These calculated values have been blurred a little, so none is exact

formula; space group; system; method; remark; result
monoclinic HfO2; -; nearest-neighbour pair of a single Nb atom replacing Hf and one In atom in place of a host Hf atom; approximate HSE06; -; fixed-charge binding energy for In_Hf(-1) + Nb_Hf(0) → In_Hf–Nb_Hf(-1) -0.3 eV
wurtzite AlN; P63mc; S_N-Y_Al complex; approximate HSE06; -; binding energy in the neutral charge state -0.17 eV
hexagonal La2O3; P-3m1; N at an O site paired with a missing O atom; approximate HSE06; "a level of v_O(-1) may be missing; a level of N_O–v_O may be missing"; binding energy of the complex formed via N_O(-1) + v_O(-1) → N_O–v_O(-2) -0.04 eV
orthorhombic Si2N2O; -; B_Si-B_Si complex; approximate HSE06; the host may rearrange around B_Si–B_Si(0); binding energy (positive if they attract) (between neutral defects) 1.37 eV
InGaZnO4; P2/m; Li_Zn-Mg_Zn complex, an ordered alloy; approximate HSE06; -; pair binding energy (Li_Zn(0) + Mg_Zn(0) → Li_Zn–Mg_Zn(0)) 0.19 eV
α-Ge; -; Bi on Ge's site next to Si on Ge's site; approximate HSE06; -; energy lowering upon pairing, Bi_Ge(+1) + Si_Ge(0) → Bi_Ge–Si_Ge(+1) -0.29 eV
alpha-quartz SiO2; -; Ga_Si-H_i pair; approximate HSE06; -; stabilization energy of the pair in Ga_Si(-1) + H_i(+1) → Ga_Si–H_i(0) 2.02 eV
wurtzite GaN; -; one Si atom in place of a host Ga atom next to the Fe-on-Ga substitution; approximate HSE06; -; energy released by the reaction Fe_Ga(-1) + Si_Ga(+1) → Fe_Ga–Si_Ga(0) 0.25 eV